Predictions of a model fitted to DFT for possibly hypothetical materials

Compound	Method	Remark	Schottky barrier Φ_n [eV]
monolayer BiOCl on VN(100)	ML-r2SCAN+rVV10 with HSE06 band edges	this method failed a lab check	-0.39
Pd(111) contact to 1L-ZrNCl	ML-r2SCAN+rVV10 with HSE06 band edges	this method failed a lab check	0.27
Bi(0001) contact to 1L-ZrNCl	ML-r2SCAN+rVV10 with HSE06 band edges	this method failed a lab check	0.19
NbC(100) contact to 1L-TiS3	ML-r2SCAN+rVV10 with HSE06 band edges	this method failed a lab check	0.11